Estimated by a model fitted to DFT

With ML-estimated HSE06, we obtain for the Re_Al-Na_i complex in α-Al2O3 (remark: shallow levels aren't counted) a transition level above valence band (+4/+3) of 0.86 eV.